Learned estimates of DFT results for possibly hypothetical materials

Q: What does ML-r²SCAN+rVV10 give for PbZnN₂ (Pnma)?
A: The elastic constant (C13) is 72 GPa.